# A fitted model's guesses for materials that may not exist (not first-principles results)

When Ga1 Pt3 Si5 (No. 2) is calculated with ML-DFT-PBEsol, the K_0 is 160 GPa. When Pnma SrCO3(001)/P213 PtAl(100) is calculated with ML-r2SCAN+rVV10 (remark: this method failed a lab check), the work of separation per unit area is 0.88 J/m2.